None of the values below was calculated or measured; each is a machine-learned estimate of what the named method would yield. Some random noise has been added.

Surrogate HSE06 predicts the defect-defect binding energy for Ag on a host lattice site next to Pd on the Ge sublattice in Ge (remark: all defects neutral) to be about 0.4 eV.
Checked the surrogate HSE06 neutral-pair binding energy for Hf on the Si sublattice immediately neighbouring a single B interstitial in SiGe, ordered as zinc blende (the real alloy is random) and got 1.3 eV.
Result for one S atom in place of a host Si atom adjacent to substitutional Mn in silicon, surrogate HSE06 level, pair dissociation energy (energy needed to split the neutral pair into isolated neutral defects): 2.39 eV.
Using surrogate r2SCAN, we find that the impurity-modified work of separation for the Ru(0001)/CdF2(111) (fluorite structure) boundary decorated with Cr at a dose of 8.0e14 cm^-2 (remark: not checked against measurements) is 1.60 J/m².
With exchange and correlation described by surrogate HSE06, the neutral-pair binding energy for the N_i defect immediately neighbouring a single C interstitial in germanium is 2.6 eV.
With surrogate HSE06, the defect binding energy (pair and separate parts all uncharged, positive means bound) for Sc substituting for Ge immediately neighbouring one Na atom in an interstitial position in SiGe, ordered as zinc blende (the real alloy is random) is 2.1 eV.
For a system consisting of In on a host lattice site placed at the YGe-on-Si(001) interface (remark: an idealized interface), the surrogate r2SCAN bulk-to-interface segregation energy is -1.4 eV.
The value we adopt for the surrogate r2SCAN segregation energy per dopant atom of an extra Ag atom between lattice sites at the boundary between Si(111) and a film of Zr5Ge3 (Mn5Si3 type) (remark: an idealized interface) is -2.27 eV.
Going by surrogate r2SCAN, the best-site segregation energy for one Pd atom in an interstitial position at the interface of WNi4 (relaxed from COD 1523560) on Ge(111) (remark: an idealized interface) should be -2.1 eV.
Based on surrogate r2SCAN+rVV10, the relaxed work of separation for ZrO2(110) (polar orthorhombic hafnia structure) covered first with a sheet density of 6.3e14 H atoms per cm² and then with Ga(010) (remark: this method failed a lab check: a work of adhesion's change between two substrates) is estimated at 0.9 J/m2.
For reference, the surrogate HSE06 total binding energy (neutral cluster relative to all its separate neutral parts, positive if bound) for a dopant-vacancy complex of composition SbBe2V in silicon is about 4.82 eV.
The entry for the interface between Os(0001) and PtCoO2(01-12) (delafossite structure) containing Cl at a dose of 1.0e15 cm^-2 (remark: this method has passed no lab check, and failed one on pairs that react) records the surrogate r2SCAN+rVV10 separation energy per unit area (after relaxation, impurity kept on the side that minimizes the energy) as 0.7 J/m².
For reference, the surrogate HSE06 pair binding energy for a single S interstitial in the first coordination shell of substitutional Ga in germanium (remark: all defects neutral) is 0.3 eV.
Evaluating the interface segregation energy for one Ga atom in place of a host Si atom at the buried interface of VSi2 (CrSi2 type)-covered Si(110) (remark: an idealized interface) with surrogate r2SCAN gives -0.8 eV.
